- W-Al-Pt compound W₅AlPt₁₂ (Cmmm, no. 65), (100) surface plane: an ML model of the study of adsorption in HSE06 (starting from r²SCAN's structures) energy of hydrogen adsorption with the Heyd–Scuseria–Ernzerhof (HSE06) functional -0.73 eV